Predictions of a model fitted to DFT for known or invented materials (not simulated directly)

With ML-r²SCAN+U, we obtain for the (011) facet of monoclinic LiNiOF2 [P21/c] (from the bulk band edges) an ionization energy of 6.99 eV.

With ML-r²SCAN+rVV10 with HSE06 band edges, we obtain for the Hf(10-10)/MoS2 monolayer junction (remark: this method failed a lab check) an electron barrier of 0.98 eV.

With ML-r²SCAN+U, we obtain for AgFe2V3O12 [P-1] a predicted band gap of 0.60 eV.

Calculations on tetragonal Ti5In2Ga [I4/mmm] with ML-DFT-r2SCAN yield a predicted band gap of 0.00 eV.

With ML-r²SCAN+rVV10, we obtain for the Cu3Au(111)/BiOI monolayer junction a unrelaxed work of separation of 0.47 J/m².

With ML-DFT-r2SCAN, we obtain for the (211) facet of cubic Fe2Ni3Pt3 [Im-3m] a surface energy of 2.23 J/m2.

With ML-DFT-r2SCAN, we obtain for the (0001) facet of hexagonal Nb2Ni3Au [P63/mmc] a surface energy of 2.00 J/m2.

With ML-r²SCAN+rVV10 with HSE06 band edges, we obtain for a Be vacancy defect in monoclinic Be9Zn3Co4Se16 [C2/m] (at the chemical potential limit most favorable to the defect) (remark: further charges may be stable) a formation energy with Fermi level in mid gap of 0.43 eV.

Calculations on Zn and Ni on each other's sites in tetragonal PrZn4Ni6Ir6W [P-4m2] (charge: 0) with ML-DFT-r2SCAN yield an energy to exchange two nearby atoms of -0.04 eV.

Calculations on orthorhombic Sr4AsNTe [Cmcm] with an ML model of an optimally tuned hybrid with spin-orbit coupling yield a predicted band gap of 1.63 eV.

Calculations on the O self-interstitial in rhombohedral In4Tl6O15 [R3] with ML-r²SCAN with HSE06 band edges (remark: further charges may be stable) yield a transition level above valence band (0/-1) of 1.35 eV.

Calculations on PdSi4O9Ru2 [P-1] with ML-r²SCAN+rVV10 yield a formation energy of -2.21 eV/atom.